Approximate values from a learned model (not calculations).

amorphous As51Zn22Si22Hf5 oxide by ML-r2SCAN+rVV10 (remark: a learned potential made the glass) -> Young's modulus 56 GPa
amorphous Zn67Ta33 oxide by ML-r2SCAN+rVV10 (remark: a learned potential made the glass) -> Young's modulus 91 GPa
amorphous (PbO)<sub>0.964</sub>(Y<sub>2</sub>O<sub>3</sub>)<sub>0.036</sub> by ML-r2SCAN+rVV10 (remark: a learned potential made the glass) -> Young's modulus 31.5 GPa
amorphous (GeO<sub>2</sub>)<sub>0.75</sub>(Al<sub>2</sub>O<sub>3</sub>)<sub>0.136</sub>(BaO)<sub>0.114</sub> by ML-r2SCAN+rVV10 (remark: a learned potential made the glass) -> Young's modulus 63 GPa
amorphous Fe<sub>75</sub>In<sub>19</sub>B<sub>6</sub> by ML-r2SCAN (remark: a learned potential made the glass; the modulus is about 15% above a fully relaxed glass's) -> Young's modulus 102 GPa
amorphous Sc<sub>54</sub>N<sub>46</sub> by ML-r2SCAN (remark: a learned potential made the glass; the modulus is about 15% above a fully relaxed glass's) -> Young's modulus 147 GPa
amorphous Fe<sub>71</sub>W<sub>11</sub>Hf<sub>10</sub>P<sub>8</sub> by ML-r2SCAN (remark: a learned potential made the glass; the modulus is about 15% above a fully relaxed glass's) -> Young's modulus 147 GPa
amorphous (ZrO<sub>2</sub>)<sub>0.86</sub>(GeO<sub>2</sub>)<sub>0.1</sub>(MgO)<sub>0.04</sub> by ML-r2SCAN+rVV10 (remark: a learned potential made the glass) -> Young's modulus 134 GPa
amorphous (In<sub>2</sub>O<sub>3</sub>)<sub>0.676</sub>(Y<sub>2</sub>O<sub>3</sub>)<sub>0.229</sub>(TeO<sub>2</sub>)<sub>0.095</sub> by ML-r2SCAN+rVV10 (remark: a learned potential made the glass) -> Young's modulus 104 GPa
amorphous Ni<sub>4</sub>Si<sub>65</sub>C<sub>21</sub>H<sub>10</sub> (2.433 g/cm3) by ML-r2SCAN+rVV10 (remark: a learned potential made the glass) -> Young's modulus 144 GPa
amorphous (B<sub>2</sub>O<sub>3</sub>)<sub>0.71</sub>(La<sub>2</sub>O<sub>3</sub>)<sub>0.159</sub>(SiO<sub>2</sub>)<sub>0.131</sub> by ML-r2SCAN+rVV10 (remark: a learned potential made the glass) -> Young's modulus 53 GPa
amorphous Zr46Al33Ti21 oxide by ML-r2SCAN+rVV10 (remark: a learned potential made the glass) -> Young's modulus 141 GPa
amorphous (HfO<sub>2</sub>)<sub>0.448</sub>(TiO<sub>2</sub>)<sub>0.24</sub>(SrO)<sub>0.219</sub>(Al<sub>2</sub>O<sub>3</sub>)<sub>0.093</sub> by ML-r2SCAN+rVV10 (remark: a learned potential made the glass) -> Young's modulus 111 GPa
amorphous Ta<sub>0.58</sub>Al<sub>0.39</sub>Y<sub>0.03</sub>O<sub>0.603</sub>N<sub>0.984</sub> by ML-r2SCAN+rVV10 (remark: a learned potential made the glass) -> Young's modulus 158 GPa
amorphous Sn67In18Ga15 oxide by ML-r2SCAN+rVV10 (remark: a learned potential made the glass) -> Young's modulus 126 GPa
amorphous Si<sub>0.63</sub>Ca<sub>0.23</sub>B<sub>0.08</sub>Y<sub>0.06</sub>O<sub>0.868</sub>N<sub>0.555</sub> by ML-r2SCAN+rVV10 (remark: a learned potential made the glass) -> Young's modulus 105 GPa